Machine-learning estimates, not calculations

Pm-3m YAg(110) on Pm-3m TmMg(110) by ML-r²SCAN+rVV10 => separation work 2.29 J m⁻²
fcc Cu (111)/benitoite-type BaTiSi<sub>3</sub>O<sub>9</sub> (0001) interface by ML-r²SCAN+rVV10 (remark: this method failed a lab check: work of separation) => separation work 1.08 J m⁻²
delafossite PtCoO<sub>2</sub> (01-12)/pyrite-type PtAs<sub>2</sub> (110) interface by ML-r²SCAN+rVV10 (remark: this method failed a lab check: work of separation) => separation work 1.62 J m⁻²
cubic ScPt<sub>3</sub> (100)/tetragonal WSi<sub>2</sub> (110) interface by ML-r²SCAN+rVV10 => separation work 4.47 J m⁻²
Pm-3n Mo3Si(100) on P4/nmm LiOH(001) by ML-r²SCAN+rVV10 (remark: this method failed a lab check: work of separation) => separation work 0.89 J m⁻²
P-3m1 Co2AlSi2(11-20) on Immm LiC(101) by ML-r²SCAN+rVV10 (remark: this method failed a lab check: work of separation) => separation work 0.67 J m⁻²
monoclinic Ni<sub>5</sub>Ge<sub>3</sub> (100)/GaSe (0001) [P6<sub>3</sub>/mmc] interface by ML-r²SCAN+rVV10 (remark: this method failed a lab check: work of separation) => separation work 0.72 J m⁻²
Pm-3m LuMg(100) on R-3m B(10-11) by ML-r²SCAN+rVV10 (remark: this method failed a lab check: work of separation) => separation work 4.22 J m⁻²
Ti (0001) on top of Hf-ended orthorhombic perovskite-structured SrHfO<sub>3</sub> (010) by ML-r²SCAN+rVV10 (remark: this method failed a lab check: a work of adhesion's change between two substrates) => ideal work of separation (W<sub>sep</sub>) 2.35 J m⁻²
P42/mnm RuO2(110) on Pnma TiB(001) by ML-r²SCAN+rVV10 => separation work 6.44 J m⁻²
sillenite Bi<sub>12</sub>GeO<sub>20</sub> (110)/perovskite GdScO<sub>3</sub> (001) interface by ML-r²SCAN+rVV10 => separation work 1.13 J m⁻²
Fd-3m LaRh2(111) on Fd-3m Si(110) by ML-r²SCAN+rVV10 (remark: this method failed a lab check: work of separation) => separation work 2.94 J m⁻²